Output of a DFT surrogate for real and hypothetical materials:

ML-r2SCAN+rVV10 gives Fr2Rb2PuRuCl12 [Fm-3m] a conduction-band effective mass of 11.2 m0. ML-r2SCAN gives Hf and In on each other's sites in HfIn5N5 [C2/m] (charge: 0) a defect formation energy E_form of a closely spaced antisite pair of 0.50 eV. ML-r2SCAN+rVV10 gives Tl(0001) on RuB2(210) (remark: this method failed a lab check) a W_sep of 1.63 J m⁻². ML-r2SCAN+rVV10 gives C4H4RbF4N2NbO [Cmce] an effective mass (holes) of 5.4 m0. ML-r2SCAN with HSE06 band edges predicts that N vacancy in Am11O15N [P1] (remark: further charges may be stable) has a (+1/0) charge transition level above the VBM of 1.46 eV. ML-r2SCAN+rVV10 predicts that Ag2HgCl3Br [Cm] has a ΔEf of -0.62 eV/atom. ML-r2SCAN+rVV10 predicts that monolayer PtTe2 on Pd(111) has an ideal work of separation (unrelaxed) of 1.93 J m⁻². ML-r2SCAN+rVV10 predicts that a dilute Ir solute in Se (selenium) [P63/mmc] has an E_sol relative to the pure solute element of -0.33 eV. ML-r2SCAN gives a crystalline HfTiN2 electrode on ZrO2 (remark: a learned potential made the glass) a work of separation W_sep without relaxation of 2.58 J m⁻². ML-r2SCAN predicts that Sc4MoPd3 [I4/mcm] has a ΔEf of -0.61 eV/atom. ML-r2SCAN predicts that Ge and Ca on each other's sites in CaPdGaGe2 [I4mm] (charge: 0) has a defect formation energy E_form of a closely spaced antisite pair of 2.52 eV. ML-HSE06+SOC predicts that ZnSe0.625Te0.375/InP on InP(001) (remark: this method failed a lab check) has a valence-band offset (ZnSe0.625Te0.375 minus InP) of 0.08 eV. ML-r2SCAN gives a V_La^0 center in LaCoC2 [Cc] (under lanthanum-rich conditions) a defect formation energy of 4.52 eV. ML-r2SCAN+U on a learned potential's paths predicts that V_Lu migration in LuMoO4 [C2/c] (ion charge: 3, path: the easiest) has a barrier height for migration of 3.27 eV. ML-r2SCAN gives amorphous Si66Al19Ta15 oxide (remark: a learned potential made the glass) an estimated gap with tail states of 3.86 eV. ML-r2SCAN+rVV10 predicts that amorphous Al–Ga–Si–O–N (26.9 at.% Al, 14.8 at.% Ga, 3.1 at.% Si, 27.6 at.% O and 27.6 at.% N) (remark: a learned potential made the glass) has a ρ of 3.80 g cm⁻³. ML-HSE06 gives amorphous Si19.5Mg12Al3.8Ta2.3O62.4 (remark: a learned potential made the glass) an estimated gap with tail states of 5.42 eV. ML-r2SCAN+rVV10 predicts that bilayer FeGaTe3 (remark: this method failed a lab check) has a work of separation W_sep of 0.291 J m⁻². an ML model of the study of adsorption in HSE06 (starting from r2SCAN+rVV10's structures) predicts that YV(100) surface [Cmcm] has a H adsorption energy (HSE06) of -0.97 eV. an ML model of a learned potential gives amorphous Si–Sc–Y–O–N (19.2 at.% Si, 16.4 at.% Sc, 3.5 at.% Y, 46.3 at.% O and 14.6 at.% N) a ρ of 3.38 g cm⁻³. ML-r2SCAN predicts that Ca2ZnSi2O7 [P4/mnc] has an effective mass (holes) of 2.91 m0. ML-HSE06 gives Sr3Tl2Pt7O18 [P-3m1] a high-frequency dielectric constant of 5.10. ML-r2SCAN gives the InAs(110)/Ni3Si interface an interfacial energy per unit area (γ_int) of 1.26 J m⁻². ML-r2SCAN with HSE06 band edges predicts that a Sb_Sr center in ordered Ba0.75Sr0.25O [Cmmm] (remark: further charges may be stable) has a (+1/0) charge transition level above the VBM of 2.98 eV. ML-r2SCAN gives Ca2LaNbN4 [P312] a static relative permittivity of 18.5. ML-r2SCAN predicts that In in Ir at 450 K has a grain boundary segregation free energy of -0.82 eV. ML-r2SCAN+rVV10 gives NaBH4·H2O(001) surface [P21/c] (from the bulk band edges) a valence band maximum below the vacuum level of 7.46 eV. ML-r2SCAN+rVV10 gives RaYAlO4 [P212121] a shear modulus μ of 64 GPa. ML-r2SCAN predicts that V2Rh [Pbcn] (remark: without LO-TO splitting) has a top zone-centre optical mode of 314 cm-1. ML-r2SCAN with HSE06 band edges gives a F_Te center in ordered K0.5Li1.5Te [C2/m] (under the most favorable growth conditions for the defect) (remark: further charges may be stable) a formation energy for EF in the middle of the band gap of 1.07 eV. ML-r2SCAN gives CsIrSe2(100) surface [I-42m] a surface energy σ of 0.26 J m⁻². ML-r2SCAN+rVV10 gives the (11-20) surface of Gd3SnPd9Au6 [P3m1] a surface energy σ of 1.50 J m⁻².